Machine-learning estimates, not calculations

The +3 state of P_N–V_N pair in AlN (P63mc) (wurtzite) was studied in ML-predicted r2SCAN, where its migration enthalpy equals 3.25 eV.
Be on Zn's site next to interstitial Be in wurtzite ZnO (P63mc) was studied in surrogate HSE06, where its neutral complex dissociation energy equals 0.51 eV.
The Hf_Si-Sn_Si pair in β-Si3N4 was studied in ML-HSE06, where its binding energy (Fermi level at the valence band's top) equals -0.1 eV.
Within ML-predicted HSE06, Be on the Al site paired with a Zn atom occupying an Al site in B3 AlAs is found to have a defect-pair binding energy for Be_Al(-1) + Zn_Al(-1) → Be_Al–Zn_Al(-2) of -0.37 eV.